{"compound": "LiYS2", "space_group": "Pmmn, no. 59", "method": "ML-DD-r2SCANH with spin-orbit coupling", "estimated bandgap [eV]": 3.40}
{"compound": "CoPd6Au (111)", "space_group": "Fm-3m, no. 225", "method": "ML-r²SCAN", "E_surf [J/m2]": 1.44}
{"compound": "interface of Ga0.75Al0.25Sb with In0.25Al0.75As0.25Sb0.75 (substrate: InAs0.5625P0.4375(110))", "method": "ML-HSE06+SOC", "remark": "this method failed a lab check", "valence band lineup (Al0.25Ga0.75Sb measured from In0.25Al0.75As0.25Sb0.75) [eV]": 0.34}
{"compound": "SiC2N4(111) (Pn-3m) covered by lithium hexafluorozirconate (10-10) (P-31m)", "method": "ML-r2SCAN+rVV10 with HSE06 band edges", "valence band lineup (Li2ZrF6 measured from SiC2N4) [eV]": -4.17}
{"compound": "YTe2C6", "space_group": "P6/mmm", "method": "ML-r²SCAN", "incompressibility [GPa]": 71}
{"compound": "MgZn4NiSe3O3", "space_group": "Pbcm, no. 57", "method": "ML-r²SCAN", "incompressibility [GPa]": 86}
{"compound": "a-Sm0.6Hf0.4O1.46N0.16/gallium nitride insulator-semiconductor interface", "method": "ML-r2SCAN with hybrid band edges", "remark": "a learned potential made the glass; this method failed a lab check; 4f levels left out", "conduction band lineup (Sm0.6Hf0.4O1.46N0.16 measured from GaN) [eV]": 1.50}
{"compound": "In5Bi2Te", "space_group": "I4/mmm, no. 139", "method": "ML-r²SCAN", "shear modulus G [GPa]": 11.0}